Formula, Symmetry, Functional, Estimated bandgap [eV]
CaPu₂Bi₂O₁₀(OH)₂·5H₂O, P2₁, ML-HSE06, 3.24